Neural-network predictions for possibly hypothetical materials (not first-principles results)

Ga4Ni5Sr2 (space group No. 12) was studied in ML-r2SCAN meta-GGA, where its bulk modulus equals 84 GPa.
ZrNi4La(110) (space group No. 65) was studied in ML-r2SCAN meta-GGA, where its surface energy equals 1.61 J/m².
Within ML-r2SCAN+rVV10, CuAu(101) on LaPO4(001) (monazite structure) (remark: this method failed a lab check) is found to have an interfacial cleavage energy of 0.66 J/m².
TlLu2La3O9 (space group No. 36) was studied in ML-r2SCAN meta-GGA, where its ε_∞ (r2SCAN) equals 4.51.
the Au(Ba) alloy at 800 K was studied in ML-r2SCAN meta-GGA, where its free energy change per solute atom on segregation from the bulk to grain boundaries equals -1.58 eV.
Within ML-r2SCAN meta-GGA, Ti2CdO5(001) (space group No. 63) is found to have a surface energy of 0.81 J/m².
Within ML-DD-RSH-CAM, a Nb_Zr center in CuNbTaZrO8 (space group No. 2) (remark: further charges may be stable) is found to have an acceptor ionization energy (0/-) of 4.38 eV.
Within ML-HSE06 hybrid DFT, Ca3PbMn12O32 (space group C2/m) is found to have a predicted bandgap energy of 1.74 eV.
Cr3Ga8Te16(0001) (space group No. 164) was studied in ML-r2SCAN+rVV10, where its vacuum work function equals 4.32 eV.
ordered Rb0.75K0.25BF4(114) (space group No. 115) was studied in ML-r2SCAN meta-GGA, where its surface energy equals 0.17 J/m².
Within ML-r2SCAN meta-GGA, Mn2Co9Rh3W2 (space group Ibam) is found to have an E_f of 0.00 eV atom⁻¹.
KZnP6AuSe23 (space group R-3c) was studied in ML-r2SCAN+rVV10, where its m_e* equals 2.20 mₑ.
NbRuCa2O6(001) (space group No. 11) was studied in ML-GGA-PBEsol, where its surface energy equals 1.26 J/m².
Within ML-r2SCAN with HSE06 band edges, a Pt3Si/AlAs(001) Schottky junction (remark: this method failed a lab check) is found to have an electron injection barrier of 0.97 eV.
In2AsP covered by a-Ta0.7La0.3O2.2 was studied in ML-r2SCAN with hybrid band edges (remark: a learned potential made the glass; this method failed a lab check), where its electron tunneling barrier equals 2.57 eV.
Within ML-r2SCAN+rVV10, N2O3F4(210) (space group No. 54) is found to have a surface energy of 0.10 J/m².